Approximate values from a learned model for materials that may not exist (not calculations):

Os(0001) on top of YPt2(110)
functional: ML-r2SCAN+rVV10
remark: this method failed a lab check
ideal work of separation: 4.04 J/m^2

Ibam Ba2ZnSb2(010) on Im-3m W(100)
functional: ML-r2SCAN+rVV10
remark: this method failed a lab check
ideal work of separation: 1.84 J/m^2

Amm2 BaTiO3(100) on I-42m Cu2CdSnTe4(101)
functional: ML-r2SCAN+rVV10
remark: this method failed a lab check
ideal work of separation: 0.58 J/m^2

Mn5Ge3(0001) on top of ZnSnP2(101)
functional: ML-r2SCAN+rVV10
remark: this method failed a lab check
ideal work of separation: 1.85 J/m^2

Y3Al5O12(110) on top of LaPb3(110)
functional: ML-r2SCAN+rVV10
remark: this method failed a lab check
ideal work of separation: 1.75 J/m^2

Mo3Ge(100) on top of SrO(100)
functional: ML-r2SCAN+rVV10
remark: this method failed a lab check
ideal work of separation: 1.37 J/m^2

HfSe3(001) on top of Na2Te(111)
functional: ML-r2SCAN+rVV10
remark: this method failed a lab check
ideal work of separation: 0.27 J/m^2

Pm-3m LaB6(111) on I4/mmm Bi2O2Se(112)
functional: ML-r2SCAN+rVV10
remark: this method failed a lab check
ideal work of separation: 0.89 J/m^2

PdSi(101) on top of CaMg2Bi2(0001)
functional: ML-r2SCAN+rVV10
remark: this method failed a lab check
ideal work of separation: 1.34 J/m^2

F-43m ZnTe(111)B on R-3m RbLaSe2(0001)
functional: ML-r2SCAN+rVV10
remark: this method failed a lab check
ideal work of separation: 0.64 J/m^2

ScPd3(100) on top of Sr2Ta2O7(010)
functional: ML-r2SCAN+rVV10
remark: this method failed a lab check
ideal work of separation: 1.33 J/m^2

Fm-3m K2Te(110) on Pbam Bi2Al4O9(010)
functional: ML-r2SCAN+rVV10
remark: this method failed a lab check
ideal work of separation: 0.53 J/m^2

PtO2(100) on top of PtF4(100)
functional: ML-r2SCAN+rVV10
remark: this method failed a lab check
ideal work of separation: 1.92 J/m^2

ZnO(0001)A on top of NiF2(100)
functional: ML-r2SCAN+rVV10
remark: this method failed a lab check
ideal work of separation: 1.65 J/m^2

Pnma GeSe(001) on I41/amd Mo2N(101)
functional: ML-r2SCAN+rVV10
remark: this method failed a lab check
ideal work of separation: 2.93 J/m^2

SnTe(100) on top of SrTiO3(110)
functional: ML-r2SCAN+rVV10
remark: this method failed a lab check
ideal work of separation: 0.52 J/m^2

In(110) on top of Nb2Se3(10-1)
functional: ML-r2SCAN+rVV10
remark: this method failed a lab check
ideal work of separation: 0.62 J/m^2

In(001) on top of Si2N2O(110)
functional: ML-r2SCAN+rVV10
remark: this method failed a lab check
ideal work of separation: 1.13 J/m^2

RbNdS2(10-14) on top of CuGaSe2(101), coincidence cell 2
functional: ML-r2SCAN+rVV10
remark: this method failed a lab check
ideal work of separation: 0.52 J/m^2

SrNb2O6(011) on top of BaBiO3(10-1)
functional: ML-r2SCAN+rVV10
remark: this method failed a lab check
ideal work of separation: 1.21 J/m^2

RbLuSe2(10-11) on top of SnSe(010) (Cmcm)
functional: ML-r2SCAN+rVV10
remark: this method failed a lab check
ideal work of separation: 0.31 J/m^2

ScS(100) on top of ScPtSb(110)
functional: ML-r2SCAN+rVV10
remark: this method failed a lab check
ideal work of separation: 1.17 J/m^2

ZnO(10-10) on top of CoF2(100)
functional: ML-r2SCAN+rVV10
remark: this method failed a lab check
ideal work of separation: 1.17 J/m^2

Bi2O3(010) on top of monoclinic BiVO4(010)
functional: ML-r2SCAN+rVV10
remark: this method failed a lab check
ideal work of separation: 0.64 J/m^2

La2Hf2O7(110) on top of Au2O3(010)
functional: ML-r2SCAN+rVV10
remark: this method failed a lab check
ideal work of separation: 1.42 J/m^2

La3TaO7(001) on top of cubic TaN(100)
functional: ML-r2SCAN+rVV10
remark: this method failed a lab check
ideal work of separation: 1.60 J/m^2

SiS2(100) on top of SrTiN2(001), coincidence cell 2
functional: ML-r2SCAN+rVV10
remark: this method failed a lab check
ideal work of separation: 0.28 J/m^2

NbO2(101) on top of Cu3PSe4(010)
functional: ML-r2SCAN+rVV10
remark: this method failed a lab check
ideal work of separation: 0.86 J/m^2

InP(110) on top of Al4C3(0001)
functional: ML-r2SCAN+rVV10
remark: this method failed a lab check
ideal work of separation: 0.49 J/m^2

FeCo(110) on top of Sr2In2O5(100)
functional: ML-r2SCAN+rVV10
remark: this method failed a lab check
ideal work of separation: 2.45 J/m^2

V2AlC(0001) on top of ZnAs(100)
functional: ML-r2SCAN+rVV10
remark: this method failed a lab check
ideal work of separation: 3.17 J/m^2

MoSi2(110) on top of TaRu(101)
functional: ML-r2SCAN+rVV10
remark: this method failed a lab check
ideal work of separation: 4.53 J/m^2